Estimated by a model fitted to DFT

## monoclinic HfO2, first-neighbour pair formed by substitutional Sr on the Hf site and the Mo-on-Hf substitution
estimated HSE06 results
neutral binding energy: 4.6 eV

## 4H-SiC, 1NN complex of interstitial Fe with the F_C substitutional defect
ML-estimated HSE06 results
pair binding energy (F_C(+1) + Fe_i(0) → F_C–Fe_i(+1)): 1.4 eV

## wurtzite GaN, 1NN complex of Si occupying one N site with interstitial Cu
ML-HSE06 results
energy gain upon Si_N(+2) + Cu_i(+2) → Si_N–Cu_i(+4): -0.01 eV

## fluorite CaF2, S_F substitutional defect and substitutional Sr on the Ca site on neighbouring sites
ML-HSE06 results
binding energy (positive if they attract) (S_F(+3) + Sr_Ca(0) → S_F–Sr_Ca(+3)): 0.46 eV